Q: What does ML-DD-RSH-CAM give for O vacancy in KSr2Al2AuO7 [R3] (remark: further charges may be stable)?
A: The transition level above valence band (+1/0) is 2.7 eV.

Q: What does ML-r²SCAN+rVV10 give for the (1 0 0) surface plane of calcium titanium selenide Ca₂TiSe₄ [No. 13]?
A: The surface energy is 0.5 J/m².

Q: What does ML-r2SCAN meta-GGA give for amorphous Sc43Sr29Si28 oxide (remark: a learned potential made the glass)?
A: The predicted gap with tail states is 4.2 eV.

Q: What does ML-r2SCAN meta-GGA give for the zinc lanthanum selenide ZnLa₂Se₄ [No. 227] (T/K = 300)?
A: The isotopically pure lattice thermal conductivity is 2.1 W/(m K).

Q: What does ML-HSE06 hybrid DFT give for the aluminum titanium sulfide AlTi₅S₈ [No. 1]?
A: The predicted band gap is 0.7 eV.

Task: estimate the ML-r2SCAN meta-GGA result for W as a dilute alloying solute in Nb.
Answer: heat of solution from its element 0.0 eV

Q: What does ML-r2SCAN meta-GGA give for CsRb₂LuNb₂O₈ [No. 164]?
A: The predicted band gap is 4.9 eV.

Task: estimate the ML-r²SCAN with HSE06 band edges result for an Y atom occupying a Ce lattice site in cerium hafnium oxide CeHf₃O₈ [No. 1] (remark: further charges may be stable).
Answer: transition level above valence band (0/-1) 0.9 eV

Q: What does ML-r²SCAN+rVV10 with HSE06 band edges give for Zr(0001)/X2 oxyorthosilicate-structured Y₂SiO₅(−111)?
A: The electron barrier is 2.0 eV.

Q: What does ML-r²SCAN+rVV10 give for non-crystalline Ge₆₅Se₁₈Te₁₄S₃ (remark: a learned potential made the glass)?
A: The formation energy is 0.0 eV/atom.

Task: estimate the ML-r²SCAN+rVV10 with HSE06 band edges result for single-layer ZrS₂/Hf(10-10) (remark: this method failed a lab check).
Answer: electron barrier 0.6 eV

Task: estimate the ML-HSE06 hybrid DFT result for Rb₄Li₃CuSe₂S₂(1 1 1) surface [No. 115] (from the bulk band edges).
Answer: ionization potential 3.4 eV

Q: What does ML-r2SCAN meta-GGA give for the indium sulfide InS [No. 71]?
A: The electronic permittivity by r2SCAN is 7.1.

Task: estimate the ML-r²SCAN+rVV10 result for the (100) surface of MgUB2O7 [Pbcm].
Answer: ionization potential 7.4 eV

Q: What does ML-r2SCAN meta-GGA give for the (0001) surface of Sr6P3N [R-3]?
A: The ionization potential is 2.6 eV.

Q: What does ML-r2SCAN meta-GGA give for a dilute Ge solute in Zn [I4/mmm]?
A: The heat of solution from its element is 0.6 eV.

Task: estimate the ML-r2SCAN meta-GGA result for CdIn₂Si₂F₁₂ [No. 186].
Answer: mean electron effective mass 1.1 electron masses

Task: estimate the ML-PBE0 result for the hafnium gallium oxide HfGaO₄ [No. 181] (remark: without LO-TO splitting).
Answer: highest zone-center phonon frequency 863 cm⁻¹

Task: estimate the ML-r2SCAN meta-GGA result for the silver bismuth gallium sulfide Ag₂BiGaS₄ [No. 81] (remark: without LO-TO splitting).
Answer: highest zone-center phonon frequency 343 cm⁻¹

Task: estimate the ML-r²SCAN+rVV10 result for GeCr₂S₄ [No. 227].
Answer: formation energy -0.7 eV per atom

Q: What does ML-r2SCAN meta-GGA give for the yttrium cobalt germanide Y₃Co₄Ge₄ [No. 217]?
A: The shear modulus is 62 GPa.

Q: What does ML-r²SCAN+rVV10 give for CdS2 [Pa-3]?
A: The static dielectric constant is 13.

Q: What does ML-r²SCAN+rVV10 give for non-crystalline Te₅₅As₂₃Sn₁₈Al₄ (remark: a learned potential made the glass)?
A: The Young's modulus is 23 GPa.

Q: What does ML-r²SCAN+D3 give for non-crystalline Se₃₈Te₃₂Ga₃₀ (remark: a learned potential made the glass)?
A: The predicted gap without tail states is 1.3 eV.

Task: estimate the ML-r2SCAN meta-GGA result for a neutral vacant Ni site in Y₂Ni₃Al₅ intermetallic [No. 36] (Ni-rich chemical potentials).
Answer: formation energy 1.6 eV

Q: What does ML-r²SCAN with HSE06 band edges give for a N atom occupying an O lattice site in NbO(AsO₄) [No. 85] (growth conditions giving the lowest defect formation energy) (remark: further charges may be stable)?
A: The formation energy with Fermi level in mid gap is 4.1 eV.

Task: estimate the ML-r2SCAN meta-GGA result for Y₂Pd₅Zn₅ intermetallic [No. 47].
Answer: formation energy -0.7 eV per atom

Task: estimate the ML model of the study of adsorption in HSE06+D4 (starting from r²SCAN+rVV10's structures) result for the (1 0 1) surface plane of LiNiFe intermetallic [No. 51].
Answer: adsorption energy of H by HSE06+D4 -0.9 eV

Q: What does ML-r²SCAN+rVV10 with HSE06 band edges give for NiWO₄(120)/MgSiN₂(010)?
A: The valence offset (film less substrate) is -0.7 eV.

Task: estimate the ML-r2SCAN meta-GGA result for one scandium and one magnesium atom with their lattice sites swapped in La₃ScMg intermetallic [No. 12] (charge: 0).
Answer: energy to exchange two nearby atoms 0.0 eV

Task: estimate the ML-r²SCAN+rVV10 with HSE06 band edges result for TiAl(101)/X1 oxyorthosilicate-structured La₂SiO₅(100).
Answer: electron barrier 1.8 eV

Q: What does ML-HSE06 hybrid DFT give for C₁₂H₁₂O₂ [No. 14]?
A: The predicted band gap is 3.9 eV.